# Surrogate-model predictions for possibly hypothetical materials (not simulated directly)

ML-r²SCAN+rVV10 run on glassy Se-Ge-Te (35 at.% Ge and 9 at.% Te, balance Se) (remark: a learned potential made the glass) finished: formation energy = -0.16 eV atom⁻¹
ML-r²SCAN+rVV10 run on amorphous B56Ga22Si18O4 at 2.024 g/cm³ (remark: a learned potential made the glass) finished: formation energy = 0.16 eV atom⁻¹
ML-r²SCAN+rVV10 run on glassy zinc magnesium gallium indium oxide (Mg/(Zn+Mg+Ga+In) = 0.24, Ga/(Zn+Mg+Ga+In) = 0.11, In/(Zn+Mg+Ga+In) = 0.04) (remark: a learned potential made the glass) finished: formation energy = -1.90 eV atom⁻¹
ML-r²SCAN+rVV10 run on amorphous Ta66Al28Zr6 oxide (remark: a learned potential made the glass) finished: formation energy = -3.10 eV atom⁻¹
ML-r²SCAN+rVV10 run on glassy silicon magnesium yttrium oxide (Mg/(Si+Mg+Y) = 0.41, Y/(Si+Mg+Y) = 0.12) (remark: a learned potential made the glass) finished: formation energy = -3.11 eV atom⁻¹
ML-r²SCAN+rVV10 run on glassy silicon boron yttrium aluminum oxide (B/(Si+B+Y+Al) = 0.33, Y/(Si+B+Y+Al) = 0.14, Al/(Si+B+Y+Al) = 0.07) (remark: a learned potential made the glass) finished: formation energy = -2.97 eV atom⁻¹
ML-r²SCAN+rVV10 run on glassy hafnium aluminum zirconium oxide (Al/(Hf+Al+Zr) = 0.26, Zr/(Hf+Al+Zr) = 0.14) (remark: a learned potential made the glass) finished: formation energy = -3.61 eV atom⁻¹
ML-r²SCAN+rVV10 run on glassy silicon phosphorus aluminum oxide (P/(Si+P+Al) = 0.39, Al/(Si+P+Al) = 0.17) (remark: a learned potential made the glass) finished: formation energy = -2.75 eV atom⁻¹
ML-r2SCAN run on melt-quenched amorphous Y-P-Ca (15 at.% P and 5 at.% Ca, balance Y) (remark: a learned potential made the glass) finished: formation energy = -0.35 eV atom⁻¹
ML-r²SCAN+rVV10 run on glassy ITZO (Sn:Zn:In = 57:36:7) (remark: a learned potential made the glass) finished: formation energy = -1.70 eV atom⁻¹
ML-r²SCAN+rVV10 run on glassy SiB0.449 (ρ = 2.479 g/cm³) (remark: a learned potential made the glass) finished: formation energy = 0.31 eV atom⁻¹
ML-r²SCAN+rVV10 run on glassy SiTiON (22.1 at.% Si, 13.5 at.% Ti, 50.9 at.% O and 13.5 at.% N) (remark: a learned potential made the glass) finished: formation energy = -2.62 eV atom⁻¹
ML-r2SCAN run on amorphous Co64P16W20 (remark: a learned potential made the glass) finished: formation energy = 0.02 eV atom⁻¹
ML-r2SCAN run on amorphous Fe71Si18P11 (remark: a learned potential made the glass) finished: formation energy = -0.13 eV atom⁻¹
ML-r²SCAN+rVV10 run on amorphous Zn65Ca35 oxide (remark: a learned potential made the glass) finished: formation energy = -2.07 eV atom⁻¹
ML-r²SCAN+rVV10 run on amorphous Hf84Si15Sc1 oxynitride with 14% N (remark: a learned potential made the glass) finished: formation energy = -3.30 eV atom⁻¹
ML-r²SCAN+rVV10 run on glassy aluminum silicon boron oxide (Al/(Al+Si+B) = 0.47, B/(Al+Si+B) = 0.05) (remark: a learned potential made the glass) finished: formation energy = -3.02 eV atom⁻¹
ML-r²SCAN+rVV10 run on glassy indium zinc silicon oxide (Zn/(In+Zn+Si) = 0.17, Si/(In+Zn+Si) = 0.09) (remark: a learned potential made the glass) finished: formation energy = -1.88 eV atom⁻¹
ML-r²SCAN+rVV10 run on amorphous Sn48Si29Zn23 oxide (remark: a learned potential made the glass) finished: formation energy = -2.06 eV atom⁻¹
ML-r²SCAN+rVV10 run on melt-quenched amorphous SiLaBOx (Si:La:B = 83:13:4) (remark: a learned potential made the glass) finished: formation energy = -3.06 eV atom⁻¹
ML-r2SCAN run on melt-quenched amorphous Mo-W (27 at.% W, balance Mo) (remark: a learned potential made the glass) finished: formation energy = 0.37 eV atom⁻¹
ML-r2SCAN run on glassy N-Ta-Co (13 at.% Ta and 12 at.% Co, balance N) (remark: a learned potential made the glass) finished: formation energy = -0.32 eV atom⁻¹
ML-r²SCAN+rVV10 run on glassy Te-S (9 at.% S, balance Te) (remark: a learned potential made the glass) finished: formation energy = 0.13 eV atom⁻¹
ML-r²SCAN+rVV10 run on glassy SiYON (19.5 at.% Si, 19.5 at.% Y, 47 at.% O and 14 at.% N) (remark: a learned potential made the glass) finished: formation energy = -2.98 eV atom⁻¹
ML-r²SCAN+rVV10 run on glassy silicon tantalum oxide (Ta/(Si+Ta) = 0.39) (remark: a learned potential made the glass) finished: formation energy = -2.98 eV atom⁻¹
ML-r²SCAN+rVV10 run on glassy Si-doped GeO2 (9 cation % Si) (remark: a learned potential made the glass) finished: formation energy = -1.83 eV atom⁻¹
ML-r²SCAN+rVV10 run on glassy ZrAlHfON (24 at.% Zr, 7.9 at.% Al, 5.6 at.% Hf, 45.7 at.% O and 16.9 at.% N) (remark: a learned potential made the glass) finished: formation energy = -3.01 eV atom⁻¹
ML-r²SCAN+rVV10 run on amorphous Ge12Se56Te32 (remark: a learned potential made the glass) finished: formation energy = -0.01 eV atom⁻¹
ML-r²SCAN+rVV10 run on glassy Ti-doped HfO2 (12 cation % Ti) (remark: a learned potential made the glass) finished: formation energy = -3.69 eV atom⁻¹
ML-r²SCAN+rVV10 run on glassy Ge-S-Te (28 at.% S and 21 at.% Te, balance Ge) (remark: a learned potential made the glass) finished: formation energy = -0.05 eV atom⁻¹
ML-r²SCAN+rVV10 run on amorphous Si65Al18Mo17 oxide (remark: a learned potential made the glass) finished: formation energy = -2.87 eV atom⁻¹
ML-r²SCAN+rVV10 run on amorphous Al44Ni34Si22 oxide (remark: a learned potential made the glass) finished: formation energy = -2.74 eV atom⁻¹